Surrogate-model predictions

| compound | space group | system | method | remark | result |
|---|---|---|---|---|---|
| α-Al2O3 | R-3c | La_Al-Mn_i complex | ML-HSE06 | shallow levels aren't counted | transition level below conduction band (0/-1) 1.04 eV |
| monoclinic ZrO2 | - | one P atom in place of a host O atom as a nearest neighbour of one Zn atom in place of a host Zr atom | ML-predicted HSE06 | shallow levels aren't counted | transition level above valence band (+5/+3) 1.34 eV |
| bixbyite In2O3 | - | Na on the In sublattice with an extra H atom between lattice sites as its nearest neighbour | estimated HSE06 | - | binding energy at E_F = the conduction band's bottom 1.39 eV |
| rutile GeO2 | P42/mnm | single Fe interstitial next to a single N interstitial | ML-estimated HSE06 | - | binding energy (positive if they attract) (Fe_i(+1) + N_i(-1) → Fe_i–N_i(0)) 1.54 eV |
| bulk hexagonal BN | - | Ge on B's site next to interstitial Na | ML-HSE06 | shallow levels aren't counted | transition level above valence band (+2/+1) 2.05 eV |
| α-quartz SiO2 | - | Sr substituting for Si directly beside the Lu-on-Si substitution | estimated HSE06 | - | binding energy (positive if they attract) (Lu_Si(-1) + Sr_Si(0) → Lu_Si–Sr_Si(-1)) 1.66 eV |
| CuAu-I ordered InGaAs2 | P-4m2 | complex of a Cl atom occupying an As site and a Co interstitial, an ordered alloy | ML-estimated HSE06 | - | equilibrium binding energy at the conduction band's bottom 0.37 eV |
| hafnon, HfSiO4 | - | Ag on Si's site next to Cd on Si's site | estimated HSE06 | shallow levels aren't counted | -2/-3 charge-state transition energy above the VBM 2.17 eV |
| wurtzite BeO | P63mc | Te_O-V_Be complex | surrogate HSE06 | - | pair binding energy at total charge +1 6.1 eV |
| Si2N2O | Cmc21 | migration of interstitial F, orthorhombic, charge +1 | ML-predicted r2SCAN | - | activation energy for migration 1.35 eV |
| garnet Al₅Y₃O₁₂ | Ia-3d, cubic | interstitial vanadium diffusion, charge state +3 | ML-predicted HSE06 | - | migration barrier 1.17 eV |
| HfO2 | P21/c | C in interstitial configuration in charge state 0, monoclinic | ML-HSE06 | - | migration barrier 2.04 eV |